Sc6Co2Al [Immm], (015) surface | ML-r2SCAN | surface energy: 1.48 J m⁻²
monolayer α-In2Se3 (tetrahedral In down) on a Zn(10-10) electrode | ML-r²SCAN+rVV10 with HSE06 band edges (remark: this method failed a lab check) | Φ_Bn: 0.24 eV
AsO6Sc3 [P4/nmm] | ML-HSE06 | predicted bandgap: 3.25 eV
SiTe6 [C2/m] | ML-r²SCAN+D4 | B_0: 19.9 GPa
amorphous TiTeSe (atomic ratio Ti:Te:Se = 37:41:22) | ML-r2SCAN (remark: a learned potential made the glass) | zero-frequency dielectric constant: 23.4
MgRh2Si(110) [Fm-3m] | ML-r²SCAN+rVV10 | WF: 4.46 eV
amorphous Hf–Al–Ti–O (25.5 at.% Hf, 6.5 at.% Al, 2.4 at.% Ti and 65.6 at.% O) | ML-r²SCAN+rVV10 (remark: a learned potential made the glass) | Young's modulus (Y): 150 GPa
Cs2CuNbS4(121) [Imm2] | ML-r2SCAN | surface energy: 0.18 J m⁻²
Cu2Li2NpS4 [C2/m], Cu and Li on each other's sites, charge: 0 | ML-r2SCAN | formation energy of a close antisite pair: 0.32 eV
PtSn on a ZnS(110) substrate | ML-r2SCAN | specific interfacial energy: 1.18 J m⁻²
film of GdGaO3(001) (Pnma) on Bi2Sn2O7(110) (Fd-3m) | ML-r²SCAN+rVV10 with HSE06 band edges (remark: 4f levels left out) | valence band step from Bi2Sn2O7 to GdGaO3: -0.44 eV
C14H26CdF2O12 [P-1] | ML-r²SCAN+rVV10 | predicted bandgap: 4.56 eV